Estimated by a model fitted to DFT

According to ML-HSE06, cobalt in an interstitial position paired with the silicon self-interstitial (Co_{i}–Si_{i}) in c-Si (remark: shallow levels aren't counted) has a transition level above valence band (+1/0) of 0.56 eV.